Machine-learning estimates, not calculations

surrogate r2SCAN+rVV10 predicts that the Ti2N(110)/hexagonal CdSe(11-20) interface (remark: this method failed a lab check: work of separation) has an interface separation energy of 2.49 J/m2.

surrogate r2SCAN+rVV10 predicts that the HfIr3(100)/PtGe2(110) interface has an interface separation energy of 3.99 J/m2.

surrogate r2SCAN+rVV10 predicts that Cmcm Fe3Al2Si4(001) on Pm-3n W(111) has an interface separation energy of 5.32 J/m2.

surrogate r2SCAN+rVV10 predicts that the Ir3Si(101)/Zn2PN3(100) interface (remark: this method failed a lab check: work of separation) has an interface separation energy of 2.18 J/m2.

surrogate r2SCAN+rVV10 predicts that the Pd(110)/NbIr3(100) interface has an interface separation energy of 4.72 J/m2.

surrogate r2SCAN+rVV10 predicts that the Nb3Se4(10-10)/Ge4As2Te7(0001) interface (remark: this method failed a lab check: work of separation) has an interface separation energy of 0.87 J/m2.

surrogate r2SCAN+rVV10 predicts that the Fe(110)/B-ended ScB2(0001) (aluminium diboride type) interface (remark: this method has passed no lab check, and failed one on pairs that react) has a work of interfacial separation per unit area of 5.5 J/m2.

surrogate r2SCAN+rVV10 gives the MoP2(010)/BeO(10-10) interface (remark: this method failed a lab check: work of separation) an interface separation energy of 0.33 J/m2.

surrogate r2SCAN+rVV10 gives the Mg(0001)/CaIr2P2(0001) interface (remark: this method failed a lab check: work of separation) an interface separation energy of 1.95 J/m2.

surrogate r2SCAN+rVV10 predicts that Pbam Y4C5(110) on Pbcn Mo2C(010) has an interface separation energy of 3.41 J/m2.

surrogate r2SCAN+rVV10 gives the ZnGa2O4(110)/LaYO3(100) interface an interface separation energy of 2.46 J/m2.

surrogate r2SCAN+rVV10 predicts that Cmcm ZrGe2(010) on Imm2 Cu2SnTe3(101) has an interface separation energy of 1.46 J/m2.